Machine-learning estimates, not calculations

o-HfO2 (Pca21), interstitial Li beside a Cu_i interstitial
functional: ML-predicted HSE06
remark: shallow levels aren't counted
energy of the 0/-2 transition above the valence band top: 5.52 eV